Surrogate-model predictions

## orthorhombic ruthenium diarsenide (001) on top of 4H silicon carbide (0001)B
ML-estimated r²SCAN+rVV10 results
W_sep: 3.4 J/m2

## cubic copper(110) on top of tetragonal Ba2TiSi2O8(110)
ML-estimated r²SCAN+rVV10 results
remark: this method failed a lab check: work of separation
W_sep: 1.3 J/m2

## zirconia(210) (polar orthorhombic hafnia type) with a magnesium(0001) overlayer
ML-estimated r²SCAN+rVV10 results
remark: this method failed a lab check: a work of adhesion's change between two substrates
W_sep: 1.1 J/m2

## cubic HoTl(110) on top of cubic lutetium oxide (110)
ML-estimated r²SCAN+rVV10 results
remark: this method failed a lab check: work of separation
W_sep: 2 J/m2

## P6/mmm VB2(10-11) on Fm-3m YSe(100)
ML-estimated r²SCAN+rVV10 results
W_sep: 2 J/m2

## Fm-3m Pt(110) on Cmcm InPO4(001)
ML-estimated r²SCAN+rVV10 results
remark: this method failed a lab check: work of separation
W_sep: 1.7 J/m2

## orthorhombic calcium sulfate (010) on top of cubic terbium nitride (100)
ML-estimated r²SCAN+rVV10 results
W_sep: 0.7 J/m2

## Fm-3m Cu(111) on Cmcm TaB(111)
ML-estimated r²SCAN+rVV10 results
W_sep: 3.7 J/m2

## CrB-structured niobium monoboride (111) with a cobalt aluminide (110) overlayer
ML-estimated r²SCAN+rVV10 results
remark: this method has passed no lab check, and failed one on pairs that react
W_sep: 4.1 J/m2

## tetragonal tantalum arsenide (001) on top of cubic palladium(111)
ML-estimated r²SCAN+rVV10 results
W_sep: 5.4 J/m2

## hexagonal niobium nitride (10-10) on top of cubic LuMg(100)
ML-estimated r²SCAN+rVV10 results
W_sep: 3.4 J/m2

## MnP-structured palladium monosilicide (111) with a strontium(001) overlayer
ML-estimated r²SCAN+rVV10 results
remark: this method has passed no lab check, and failed one on pairs that react
W_sep: 2 J/m2

## cubic SrHg(110) on top of cubic MgPd(111)
ML-estimated r²SCAN+rVV10 results
W_sep: 2.1 J/m2

## tetragonal Cr5B3(101) on top of rhombohedral LaCuO3(01-12)
ML-estimated r²SCAN+rVV10 results
W_sep: 5.7 J/m2

## cubic yttrium dihydride (111) on top of tetragonal dihafnium silicide (101)
ML-estimated r²SCAN+rVV10 results
W_sep: 2.1 J/m2

## cubic FeCo(110) on top of monoclinic arsenic trisulfide (010)
ML-estimated r²SCAN+rVV10 results
remark: this method failed a lab check: work of separation
W_sep: 2.3 J/m2